Machine-learning estimates, not calculations

Si (Fd-3m), Hf migration by the interstitial mechanism, diamond-cubic, charge +2
functional: ML-r2SCAN
rate-limiting migration barrier: 1.91 eV

theta-Al2O3, complex of the Mg-on-Al substitution and the Mg_Al substitutional defect at nearest-neighbour separation
functional: ML-predicted HSE06
remark: shallow levels aren't counted
transition level above valence band (0/-1): 0.74 eV

wurtzite GaN, C on the N sublattice directly beside a single Hf atom replacing Ga
functional: ML-predicted HSE06
pair binding energy (C_N(0) + Hf_Ga(+1) → C_N–Hf_Ga(+1)): 0.03 eV

α-quartz SiO2, Zn_Si-F_i complex
functional: surrogate HSE06
stabilization energy of the pair in Zn_Si(-1) + F_i(-1) → Zn_Si–F_i(-2): 0.13 eV